In3IrSr in P21/m, No. 11 by ML-DFT (r2SCAN) → compression modulus 63 GPa